Machine-learning estimates for materials that may not exist (not first-principles results).

Within ML-DD-RSH-CAM, an iron substitutional on zinc in cubic Cd$_3$ZnTe$_4$ in P-43m (remark: further charges may be stable) is found to have a transition level ε(0/-) measured from the VBM of 2.00 eV. orthorhombic AlInN$_2$ (100) [wurtzite (11-20)] contacted by bcc Nb (110) was studied in ML-r2SCAN+rVV10 with HSE06 band edges (remark: this method failed a lab check), where its n-type barrier height equals 0.24 eV. Within ML-r2SCAN+rVV10, a-Ge$_{0.68}$Al$_{0.32}$O$_{1.84}$ (remark: a learned potential made the glass) is found to have a Young's modulus E of 68 GPa. Within ML-r2SCAN+rVV10 with HSE06 band edges, the anti-bixbyite Mg$_3$P$_2$ (110)/hexagonal ZnO (10-10) interface is found to have a valence band discontinuity ΔE$_v$ (positive if higher in Mg$_3$P$_2$) of 1.58 eV. Within ML-r2SCAN+rVV10, trigonal Cd$_2$BrClF$_2$ in P-31c (evaluated at temperature T = 300 K) is found to have a lattice contribution to thermal conductivity in the isotopically pure limit of 2.26 W m⁻¹ K⁻¹. Within ML-r2SCAN with hybrid band edges, amorphous Ta0.7La0.3O1.6N0.4 on monolayer MoS2 (remark: a learned potential made the glass; this method failed a lab check) is found to have a CBO (Ta$_{0.7}$La$_{0.3}$O$_{1.6}$N$_{0.4}$ relative to MoS$_2$) of 1.70 eV. A (0001)-oriented surface of hexagonal Hf$_3$B$_5$Bi in P-6m2 was studied in an ML model of the study of adsorption in HSE06+D4 (starting from r2SCAN's structures), where its E$_{ads}$(H) from HSE06+D4 equals 0.10 eV. Within ML-HSE06, a (1 0 0)-oriented surface of tetragonal KRaBiO$_4$ in I4mm (from the bulk band edges) is found to have a VBM depth below vacuum of 5.49 eV. orthorhombic LaOS (110) with a monoclinic YNbO$_4$ (22-1) overlayer was studied in ML-r2SCAN+rVV10 (remark: this method failed a lab check), where its ideal work of separation equals 1.05 J m⁻². A sulfur-site vacancy in orthorhombic Fr$_2$Be$_3$S$_4$ in Ibam was studied in ML-r2SCAN with HSE06 band edges (remark: further charges may be stable), where its transition level ε(0/-) measured from the VBM equals 3.88 eV. a-Si$_{0.71}$Sc$_{0.18}$Al$_{0.06}$Sr$_{0.05}$O$_x$N$_y$ (N/(N+O) = 0.37) was studied in an ML model of a learned potential, where its density (d) equals 2.95 g cm⁻³. monoclinic Sc$_2$(Se$_2$O$_5$)(SeO$_3$)$_2$ in Pc was studied in ML-r²SCAN, where its CBM effective mass equals 4.3 mₑ. amorphous Al47Si29Hf24 oxide was studied in ML-r2SCAN+rVV10 (remark: a learned potential made the glass), where its Young's modulus E equals 118 GPa. Rb2Mn(SO4)F3 in P-1 was studied in ML-r2SCAN+U (remark: without LO-TO splitting), where its highest-frequency Γ mode without LO–TO splitting equals 1172 cm-1. orthorhombic MgHfSb$_2$O$_8$ in Immm was studied in ML-r²SCAN, where its CBM effective mass equals 0.37 mₑ. Within ML-r²SCAN, an isolated Ge solute atom in hexagonal yttrium (Y) in P6$_3$/mmc is found to have an enthalpy of solution from the pure element of -1.36 eV.